formula & theory & remark & Schottky barrier Φ$_{p}$ [eV] \\
\hline
P6$_{3}$mc CdS(11-20) covered by Ccce AuSn$_{4}$(001) & ML-r2SCAN+rVV10 with HSE06 band edges & this method failed a lab check & 1.8 \\
Pnma TiSi(210) on C2/c CaAl4O7(100) & ML-r2SCAN+rVV10 with HSE06 band edges & this method failed a lab check & 4.1 \\
Cmc2$_{1}$ SrBi$_{2}$Ta$_{2}$O$_{9}$(100) covered by Im-3m W(110) & ML-r2SCAN+rVV10 with HSE06 band edges & this method failed a lab check & 2.9 \\
R-3c Fe$_{2}$O$_{3}$(10-11) covered by P4/mmm TiAl(001) & ML-r2SCAN+rVV10 with HSE06 band edges & this method failed a lab check & 2.5 \\